Machine-learning estimates, not calculations

According to ML-predicted r2SCAN+rVV10, the orthorhombic AlGaN2(010) [wurtzite (10-10)]/rhombohedral NaYS2(10-11) interface has a work of separation of 0.79 J/m².
According to ML-predicted r2SCAN+rVV10, the orthorhombic PdGe(101)/cubic Yb(111) interface has a work of separation of 2.67 J/m².
At the ML-predicted r2SCAN+rVV10 level, the tetragonal Zr3Te(110)/orthorhombic LaInO3(100) interface (remark: this method failed a lab check: work of separation) shows a work of separation of 3.67 J/m².
At the ML-predicted r2SCAN+rVV10 level, the cubic Na(110)/orthorhombic ScGe(111) interface shows a work of separation of 0.86 J/m².